Approximate values from a learned model (not simulated directly).

At the ML-DFT (r2SCAN) level, YTiAg (P4/nmm, #129) shows a figure of merit ρ<sub>0λ</sub> of 19.6 ×10⁻¹⁶ Ω m².

At the ML-DFT (r2SCAN) level, Sr<sub>3</sub>Ir<sub>4</sub>Ge<sub>4</sub> (I-43m, #217) shows a figure of merit ρ<sub>0λ</sub> of 30.3 ×10⁻¹⁶ Ω m².

At the ML-DFT (r2SCAN) level, Sc<sub>2</sub>PdSi (Amm2, #38) shows a figure of merit ρ<sub>0λ</sub> of 20.5 ×10⁻¹⁶ Ω m².

At the ML-DFT (r2SCAN) level, Y<sub>3</sub>In<sub>4</sub>Sn<sub>4</sub> (Immm, #71) shows a figure of merit ρ<sub>0λ</sub> of 19.1 ×10⁻¹⁶ Ω m².

At the ML-DFT (r2SCAN) level, TaCoZn (P-62m, #189) shows a figure of merit ρ<sub>0λ</sub> of 26.2 ×10⁻¹⁶ Ω m².

According to ML-DFT (r2SCAN), Fe<sub>7</sub>Pt<sub>24</sub> (Pm-3m, #221) has a figure of merit ρ<sub>0λ</sub> of 13.3 ×10⁻¹⁶ Ω m².

At the ML-DFT (r2SCAN) level, Y<sub>3</sub>AlZn<sub>2</sub>B<sub>4</sub>Pd<sub>12</sub> (P-3m1, #164) shows a figure of merit ρ<sub>0λ</sub> of 18.7 ×10⁻¹⁶ Ω m².

At the ML-r²SCAN+rVV10 level, Sr2NiPt (R3m) shows a figure of merit ρ<sub>0λ</sub> of 31.9 ×10⁻¹⁶ Ω m².

According to ML-DFT (r2SCAN), DyV6Sb6 (P6/mmm) has a figure of merit ρ<sub>0λ</sub> of 39.5 ×10⁻¹⁶ Ω m².

According to ML-DFT (r2SCAN), Sc4Ni2Rh (R-3m) has a figure of merit ρ<sub>0λ</sub> of 17.1 ×10⁻¹⁶ Ω m².

At the ML-DFT (r2SCAN) level, YbCoH<sub>2</sub>I (P-31m, #162) shows a figure of merit ρ<sub>0λ</sub> of 203 ×10⁻¹⁶ Ω m².

At the ML-DFT (r2SCAN) level, RuZn<sub>4</sub> (I4/m, #87) shows a figure of merit ρ<sub>0λ</sub> of 21.3 ×10⁻¹⁶ Ω m².